Estimates, from a fitted model

For each compound: ML-estimated static dielectric constant; ML-estimated enthalpy of formation [eV per atom]
AsO2F, 7.3 -1.60
Ba2CaCu2(BiO4)2, 25.7 -1.94
CaBa2Sr2HgO6, 18.0 -2.65
Fe4Ti2.6Si0.4O12 (No. 220), 28.6 -2.43
Cs3RbCeF7, 7.8 -3.42
RbLaP4O12, 6.9 -2.79
MgY2SnO6, 14.5 -3.20
CaFe4O7, 17.8 -1.99
HfCdO3, 19.2 -2.83
CsTaO3, 127 -2.87
CoTeTaO6, 17.4 -1.95
Ba5Nb0.9V3.1O15 (No. 164), 13.8 -3.06
Gd0.99Er0.01FeO3, 29.3 -2.84
VZnAgCl6O25, 6.5 -0.40
Sm2BaO4 (No. 139), 22.6 -3.55
YV2Zn2PO7, 13.7 -2.57